{"formula": "K3Ba2Nb4TlO14", "sg": "P1", "xc": "ML-DFT (r2SCAN)", "hole mass [m_e]": 1.87}
{"formula": "ScInTeO5", "sg": "P-1, triclinic", "xc": "ML-DFT (r2SCAN)", "hole mass [m_e]": 2.57}